Formula; Theory; Remark; Hole barrier from the first layer into the second [eV]
interface of Ga0.8125Al0.1875N with Ga0.875In0.125N on AlN(0001); ML-HSE06 + spin-orbit coupling; this method failed a lab check; -0.40
interface of In0.1875Al0.3125Ga0.5As with Al0.75In0.25As on GaAs(001); ML-HSE06 + spin-orbit coupling; this method failed a lab check; 0.22
interface of In0.5625Ga0.4375As0.8125Sb0.1875 with In0.8125Al0.1875As0.5625P0.4375 on InP(001); ML-HSE06 + spin-orbit coupling; this method failed a lab check; 0.52
interface of Zn0.5Mg0.5S0.625Se0.375 with Ge on In0.25Al0.75As(001); ML-HSE06 + spin-orbit coupling; this method failed a lab check; -2.14
interface of Cd0.5625Zn0.4375Se with Hg0.125Cd0.75Mg0.125S on InP(001); ML-HSE06 + spin-orbit coupling; this method failed a lab check; 0.54
interface of In0.25Al0.1875Ga0.5625As with Ga0.25In0.75P on GaAs(001); ML-HSE06 + spin-orbit coupling; this method failed a lab check; 0.38
In0.5Ga0.5As0.9375Sb0.0625/In0.25Al0.6875Ga0.0625As on InP(001); ML-HSE06 + spin-orbit coupling; this method failed a lab check; 0.37
interface of In0.5Al0.5As0.25P0.75 with Ga0.3125Al0.6875Sb on Al0.125Ga0.875As(001); ML-HSE06 + spin-orbit coupling; this method failed a lab check; -1.41
interface of In0.875Al0.125As0.3125P0.6875 with AlP0.625As0.375 on GaAs(001); ML-HSE06 + spin-orbit coupling; this method failed a lab check; 0.56
Si0.9375Sn0.0625/In0.1875Al0.25Ga0.5625As on Si(110); ML-HSE06 + spin-orbit coupling; this method failed a lab check; -0.20
interface of Al0.375In0.625P with Ga0.375In0.625P on GaAs(001); ML-HSE06 + spin-orbit coupling; this method failed a lab check; -0.19
interface of Al0.9375Ga0.0625P0.0625Sb0.9375 with ZnTe0.3125Se0.6875 on GaSb(110); ML-HSE06 + spin-orbit coupling; this method failed a lab check; 0.67
interface of Al0.5In0.5As with GaSb on GaSb(001); ML-HSE06 + spin-orbit coupling; this method failed a lab check; -0.70
interface of MgS with Ga0.6875In0.3125P on Ge(001); ML-HSE06 + spin-orbit coupling; this method failed a lab check; -2.07
interface of In0.0625Al0.9375As0.9375Sb0.0625 with AlP on GaAs(001); ML-HSE06 + spin-orbit coupling; this method failed a lab check; 0.59
interface of MgTe0.5625S0.4375 with InP0.625As0.375 on AlAs0.4375Sb0.5625(001); ML-HSE06 + spin-orbit coupling; this method failed a lab check; -0.55
interface of Ga0.75Al0.25Sb with In0.5Al0.5As0.5625Sb0.4375 on GaSb(001); ML-HSE06 + spin-orbit coupling; this method failed a lab check; 0.41
interface of Hg0.25Zn0.75S0.9375Te0.0625 with InP on In0.4375Al0.5625As0.4375P0.5625(110); ML-HSE06 + spin-orbit coupling; this method failed a lab check; -0.53
interface of Ga0.3125In0.6875P with AlAs on GaAs(110); ML-HSE06 + spin-orbit coupling; this method failed a lab check; 0.18
interface of Sn with Ge0.15625Si0.84375 on Si(001); ML-HSE06 + spin-orbit coupling; this method failed a lab check; 0.99
interface of Ga0.25Al0.75As with InP0.875As0.125 on GaAs(110); ML-HSE06 + spin-orbit coupling; this method failed a lab check; -0.28
interface of In0.875Al0.0625Ga0.0625P with Zn0.5Hg0.5Se on InP(110); ML-HSE06 + spin-orbit coupling; this method failed a lab check; 0.04
interface of Ga0.6875In0.3125As with Ge0.1875Si0.8125 on Ge(001); ML-HSE06 + spin-orbit coupling; this method failed a lab check; 0.08
interface of Hg0.1875Zn0.8125S0.125Te0.875 with MgS on In0.75Al0.25As(001); ML-HSE06 + spin-orbit coupling; this method failed a lab check; 2.21